These calculated values have been blurred a little, so none is exact

{"compound": "Si", "system": "complex formed by a substitutional sulfur dopant and a substitutional gallium dopant", "method": "approximate HSE06", "binding energy (positive if they attract) (Ga_Si(-1) + S_Si(+1) → Ga_Si–S_Si(0)) [eV]": 1.27}
{"compound": "low quartz (SiO2)", "system": "complex formed by hydrogen in an interstitial position and magnesium replacing silicon", "method": "approximate HSE06", "binding energy (positive if they attract) (Mg_Si(-1) + H_i(+1) → Mg_Si–H_i(0)) [eV]": 2.37}
{"compound": "InP", "system": "complex formed by magnesium replacing indium and cadmium replacing indium", "method": "approximate HSE06", "remark": "the host may rearrange around Cd_In–Mg_In(0)", "transition level above valence band (0/-1) [eV]": -0.38}
{"compound": "4H-SiC", "space_group": "P63mc, #186", "system": "complex formed by vanadium replacing silicon and boron replacing carbon", "method": "approximate HSE06", "binding energy (positive if they attract) (B_C(-1) + vanadium_Si(-1) → B_C–vanadium_Si(-2)) [eV]": -0.75}